"KEuDyTeS2","ML-estimated bulk modulus","20.3 GPa"
The ML-estimated band gap of Ag3ClSe (No. 221) is close to 0.83 eV.
AsO8Sb3, ML-estimated highest zone-centre phonon frequency: 26 THz (RT)
Working with Pt4Y5? Remember its ML-estimated energy of formation is -1.1 eV/atom.